# Values estimated by a neural network (not simulated directly)

Ba$_2$Sc$_3$Pd$_6$ in C2/m was studied in ML-r2SCAN+rVV10, where its ρ$_{0λ}$ product equals 25.5 ×10⁻¹⁶ Ω m².

LaIrAu$_2$ in C2/c was studied in ML-r2SCAN, where its α$_s$ (opaque sample) equals 47.1 %.

Cs$_7$Rb$_3$Au$_4$Br$_3$Cl$_3$ in P$\bar{1}$ was studied in ML-r2SCAN+rVV10 shifted to the HSE06 gap, where its direct optical absorption onset E$_{onset}$ at 1 μm⁻¹ equals 3.50 eV.

Ga$_8$As$_7$N in F$\bar{4}$3m was studied in ML-r2SCAN, where its mean imaginary part of the interband dielectric function from 800 to 2500 nm equals 2.8.